| Crystal | Functional | Remark | Work of interfacial separation per unit area [J/m²] |
|---|---|---|---|
| 4H-type SiC(11−20) covered by Ga(010) | ML-r2SCAN+rVV10 | this method failed a lab check | 2.36 |
| MgF2(101) covered by Pd(001) | ML-r2SCAN+rVV10 | this method failed a lab check | 0.63 |
| NaCl(110) covered by Na(110) | ML-r2SCAN+rVV10 | this method failed a lab check | 0.30 |
| ZnGa2O4(001) covered by Pb(001) | ML-r2SCAN+rVV10 | this method failed a lab check | 0.59 |
| LiGaO2(100) covered by Bi(0001) | ML-r2SCAN+rVV10 | this method failed a lab check | 0.66 |
| NbC(110) covered by Zn(0001) | ML-r2SCAN+rVV10 | this method failed a lab check | 2.68 |
| Ta2C(01−11) covered by Mg(0001) | ML-r2SCAN+rVV10 | this method failed a lab check | 2.28 |
| Mo-terminated SrMoO3(001) covered by Sb(0001) | ML-r2SCAN+rVV10 | this method failed a lab check | 0.94 |
| Nb(110) on BN(110) (zinc blende structure) | ML-r2SCAN+rVV10 | this method failed a lab check | 2.84 |
| Au(111) on K-ended KMgF3(001) (cubic perovskite structure) | ML-r2SCAN+rVV10 | this method failed a lab check | 0.35 |
| ScB2(10−11) covered by Re(0001) | ML-r2SCAN+rVV10 | this method failed a lab check | 3.99 |
| Li(110) on CaF2(111) (fluorite structure) | ML-r2SCAN+rVV10 | this method failed a lab check | 0.41 |
| Nb-terminated NbB2(0001) covered by Ni(001) | ML-r2SCAN+rVV10 | this method failed a lab check | 5.61 |
| MgO(110) covered by Pd(111) | ML-r2SCAN+rVV10 | this method failed a lab check | 1.96 |
| Mo-terminated Mo3Si(110) covered by Ni(001) | ML-r2SCAN+rVV10 | this method failed a lab check | 4.82 |
| LiYF4(112) covered by Hf(0001) | ML-r2SCAN+rVV10 | this method failed a lab check | 0.92 |
| AlN(11−20) covered by W(110) | ML-r2SCAN+rVV10 | this method failed a lab check | 2.67 |
| YAlO3(100) covered by TiAl(101) | ML-r2SCAN+rVV10 | this method failed a lab check | 1.75 |
| TiC(001) covered by Sr(001) | ML-r2SCAN+rVV10 | this method failed a lab check | 1.25 |
| Os(0001) on RuSi(110) (caesium chloride structure) | ML-r2SCAN+rVV10 | this method failed a lab check | 4.76 |
| Nb(110) on LaInO3(100) (orthorhombic perovskite structure) | ML-r2SCAN+rVV10 | this method failed a lab check | 3.06 |
| CaWO4(112) covered by Cu3Au(111) | ML-r2SCAN+rVV10 | this method failed a lab check | 0.60 |
| Ta2O5(111) covered by Re(0001) | ML-r2SCAN+rVV10 | this method failed a lab check | 1.50 |
| BaF2(111) covered by Li(110) | ML-r2SCAN+rVV10 | this method failed a lab check | 0.49 |